Task: estimate the ML-HSE06 result for tetragonal Bi5Ta13Se5S29 (P4/nmm, #129).
Answer: predicted band gap 0.00 eV

Task: estimate the ML-HSE06 result for tetragonal C4CdSn2Si20 (P42/mmc, #131).
Answer: predicted band gap 0.06 eV

Task: estimate the ML-HSE06 result for monoclinic RbAlC2O6 (C2, #5).
Answer: predicted band gap 6.69 eV

Q: What does ML-DD-RSH-CAM with spin-orbit coupling give for hexagonal Ta3Cu2HS6 (P63/mcm, #193)?
A: The predicted band gap is 0.80 eV.

Q: What does ML-HSE06 give for LaPd2F8 (C2/m)?
A: The predicted band gap is 0.48 eV.

Task: estimate the ML-HSE06 result for MnGa3Sb3S (R3m).
Answer: predicted band gap 0.81 eV

Task: estimate the ML-HSE06 result for monoclinic WO5Se (P21/m, #11).
Answer: predicted band gap 3.58 eV

Task: estimate the ML-DD-r²SCANH with spin-orbit coupling result for Zn3Te2S (P3m1).
Answer: predicted band gap 1.38 eV

Q: What does ML-HSE06 give for triclinic SbS8Cl3 (P-1, #2)?
A: The predicted band gap is 3.21 eV.

Q: What does ML-HSE06 give for trigonal Be2Rb3KCs4Sb4 (P31c, #159)?
A: The predicted band gap is 1.63 eV.

Task: estimate the ML-PBE0 result for rhombohedral Pd2TiRb6O9 (R-3m, #166).
Answer: predicted band gap 3.86 eV

Q: What does ML-HSE06 give for tetragonal AlCoMg30O32 (P4/mmm, #123)?
A: The predicted band gap is 2.66 eV.

Q: What does ML-HSE06 give for triclinic Cr4Sc2Ge3Te12 (P-1, #2)?
A: The predicted band gap is 0.06 eV.

Task: estimate the ML-HSE06 result for tetragonal K2Ge2P2S9 (P4/m, #83).
Answer: predicted band gap 3.20 eV

Q: What does ML-HSE06 give for orthorhombic Ga3YO6 (P212121, #19)?
A: The predicted band gap is 4.81 eV.

Task: estimate the ML-HSE06 result for monoclinic TmMgS3 (P21/m, #11) (remark: 4f levels left out).
Answer: predicted band gap 1.76 eV